Within ML-r2SCAN+U and HSE06, CrPO4 [Cmcm] is found to have an ion-clamped dielectric constant of 3.48.
Within ML-r2SCAN+U and HSE06, TiSO4 [P-42m] is found to have an ion-clamped dielectric constant of 4.12.
ordered Cs0.8KRb1.2BO3 [R-3] was studied in ML-HSE06, where its ion-clamped dielectric constant equals 2.52.
NaInSO [I-43m] was studied in ML-r2SCAN and r2SCAN+rVV10, where its ion-clamped dielectric constant equals 3.84.
Within ML-HSE06, Al5O3F9 [R-3c] is found to have an ion-clamped dielectric constant of 2.16.
C14H24Cl12SrO8Nb6 [Fm-3m] was studied in ML-HSE06, where its ion-clamped dielectric constant equals 3.10.
ScVIr2Sb2 [Pmn21] was studied in ML-HSE06, where its ion-clamped dielectric constant equals 16.7.
ordered K0.125Na0.875Ba2CoN2 [P-1] was studied in ML-HSE06, where its ion-clamped dielectric constant equals 6.49.
cesium antimonide [P63/mmc] was studied in ML-HSE06, where its ion-clamped dielectric constant equals 6.36.
SrWO3F2 [Pmmn] was studied in ML-HSE06, where its ion-clamped dielectric constant equals 2.95.
Within ML-r2SCAN and r2SCAN+rVV10, Ba3AlN [R3] is found to have an ion-clamped dielectric constant of 12.8.
Within ML-HSE06, TlAcGeS4 [P21/m] is found to have an ion-clamped dielectric constant of 5.42.
Cs3KRe2N6 [Aem2] was studied in ML-HSE06, where its ion-clamped dielectric constant equals 4.04.
Within ML-HSE06, SrV2SO3F10 [P-1] is found to have an ion-clamped dielectric constant of 2.31.
ordered ZnSn0.0625Ge0.5Si0.4375P2 [P1] was studied in ML-r2SCAN, where its high-frequency dielectric constant ε_∞ (r2SCAN) equals 10.0.
Within ML-r2SCAN, BaSiHBrI3 [P2/m] is found to have a high-frequency dielectric constant ε_∞ (r2SCAN) of 3.84.
Within ML-r2SCAN, Mg3In2Se6 [R-3m] is found to have a high-frequency dielectric constant ε_∞ (r2SCAN) of 6.06.
Within ML-HSE06, CuZn2GaSe4 [I-42m] is found to have an ion-clamped dielectric constant of 6.73.
Ba6Zr4TeO16 [Amm2] was studied in ML-r2SCAN, where its ion-clamped dielectric constant equals 4.46.
Within ML-HSE06, ScN5 [I41md] is found to have an ion-clamped dielectric constant of 4.01.
RbBiTe2 [R-3m] was studied in ML-r2SCAN, where its high-frequency dielectric constant ε_∞ (r2SCAN) equals 10.0.
Within ML-HSE06, Ca3Ti2SiO9 [P21/c] is found to have an ion-clamped dielectric constant of 4.23.
Hf7ZrCr8Ag8S32 [Cmcm] was studied in ML-HSE06, where its ion-clamped dielectric constant equals 7.93.
Within ML-r2SCAN, HfMg6ZnBiN7 [P-1] is found to have a high-frequency dielectric constant ε_∞ (r2SCAN) of 6.79.
Within ML-HSE06, Mn2Ti5Nb4O21 [C2] is found to have an ion-clamped dielectric constant of 5.33.
Ba5Ti10Sn5Cl12O18 [P1] was studied in ML-r2SCAN, where its high-frequency dielectric constant ε_∞ (r2SCAN) equals 5.81.
Ca4SbPO [I4mm] was studied in ML-r2SCAN and r2SCAN+rVV10, where its ion-clamped dielectric constant equals 7.03.
Na3Cu3P2 [R-3m] was studied in ML-HSE06, where its ion-clamped dielectric constant equals 9.1.
Within ML-HSE06, VCo3Si2O10 [P21212] is found to have an ion-clamped dielectric constant of 3.91.
Within ML-HSE06, Na3O(NO2) [I4cm] is found to have an ion-clamped dielectric constant of 2.57.
LiCaAs [C2/m] was studied in ML-r2SCAN and r2SCAN+rVV10, where its ion-clamped dielectric constant equals 7.40.
PdHf2O6 [R-3m] was studied in ML-HSE06, where its ion-clamped dielectric constant equals 5.74.